Estimates for ideal, clean interfaces

At the ML-r²SCAN+rVV10 level, Fm-3m CeO2(110) on Fddd Sc2S3(001) shows a work per unit area to separate the interface into two free surfaces of 1.09 J m-2.

According to ML-r²SCAN+rVV10, orthorhombic CoAsS(100) on monoclinic Al2O3(100) has a work per unit area to separate the interface into two free surfaces of 0.48 J m-2.

At the ML-r²SCAN+rVV10 level, tetragonal FePd(101) on cubic ZrB12(111) shows a work per unit area to separate the interface into two free surfaces of 4.58 J m-2.

According to ML-r²SCAN+rVV10, Ir(001)/Mg-terminated aluminium diboride-structured MgB2(0001) (remark: this method has passed no lab check, and failed one on pairs that react) has a reversible work per unit area to separate the interface into two free surfaces of 4.55 J m-2.

At the ML-r²SCAN+rVV10 level, CrB-type TaB(001) on hexagonal Ti2GaC(10-10) shows a work per unit area to separate the interface into two free surfaces of 3.08 J m-2.

At the ML-r²SCAN+rVV10 level, Pm-3m Pd3Sn(110) on Pm-3m MgPd(111) shows a work per unit area to separate the interface into two free surfaces of 3.23 J m-2.

At the ML-r²SCAN+rVV10 level, hexagonal Tb(10-11) on bcc Mo(110) shows a work per unit area to separate the interface into two free surfaces of 3.27 J m-2.

At the ML-r²SCAN+rVV10 level, rhombohedral LaCuO2(11-20) on triclinic HfZrO4(110) [baddeleyite (110)] shows a work per unit area to separate the interface into two free surfaces of 1.58 J m-2.

At the ML-r²SCAN+rVV10 level, cubic Fe4N(111) on fluorite CaF2(110) (remark: this method failed a lab check: work of separation) shows a work per unit area to separate the interface into two free surfaces of 0.84 J m-2.

At the ML-r²SCAN+rVV10 level, hexagonal WC(10-11) on cubic Rb2Se(111) (remark: this method failed a lab check: work of separation) shows a work per unit area to separate the interface into two free surfaces of 0.47 J m-2.

At the ML-r²SCAN+rVV10 level, F-43m GaN(100) on I-42d ZnSnSb2(100) shows a work per unit area to separate the interface into two free surfaces of 2.48 J m-2.

At the ML-r²SCAN+rVV10 level, trigonal CaMg2Bi2(0001) on hexagonal LaSeF(0001) shows a work per unit area to separate the interface into two free surfaces of 0.78 J m-2.

At the ML-r²SCAN+rVV10 level, pyroxene-type BiGaO3(001) on hexagonal AlN(10-10) shows a work per unit area to separate the interface into two free surfaces of 1.86 J m-2.

At the ML-r²SCAN+rVV10 level, Pm-3m SrMg(111) on P63/mmc Ti3Al(20-21) shows a work per unit area to separate the interface into two free surfaces of 2.06 J m-2.

According to ML-r²SCAN+rVV10, CsCl-type NdCd(110) on palmierite-type Sr3V2O8(0001) (remark: this method failed a lab check: work of separation) has a work per unit area to separate the interface into two free surfaces of 1.03 J m-2.

At the ML-r²SCAN+rVV10 level, P41212 SiO2(101) on R-3c NaNO3(0001) shows a work per unit area to separate the interface into two free surfaces of 1.47 J m-2.